# A fitted model's guesses for known or invented materials

ML-r²SCAN gives monoclinic Pt8ZnAl2 [C2/m] a bulk modulus of 224 GPa. ML-r²SCAN predicts that tetragonal La2MgNi3As4 [P-4m2] has a bulk modulus of 104 GPa. ML-r²SCAN gives tetragonal Ga4Hg [I4/mmm] a bulk modulus of 51.3 GPa. ML-r2SCAN+rVV10 gives tetragonal TlSb2GeTe4 [I-42m] a bulk modulus of 32.9 GPa. ML-r²SCAN predicts that rhombohedral CaAgSnSbO6 [R-3] has a bulk modulus of 107 GPa. ML-r²SCAN gives hexagonal Nd2BeIr3 [P63/mmc] a bulk modulus of 158 GPa. ML-r²SCAN gives orthorhombic Zr2RhSc [Amm2] a bulk modulus of 105 GPa. ML-r2SCAN+rVV10 gives CsRb3Ag2Sb2 [R-3] a bulk modulus of 17.4 GPa. ML-r²SCAN gives ZrScPt11 [C2/m] a bulk modulus of 237 GPa. ML-r²SCAN gives Li4MgGe3N6 [P21/m] a bulk modulus of 116 GPa. ML-r²SCAN predicts that rhombohedral HfMo3C4 [R3m] has a bulk modulus of 330 GPa. ML-r2SCAN+U predicts that AgCo2SeO6 [P1] has a bulk modulus of 142 GPa.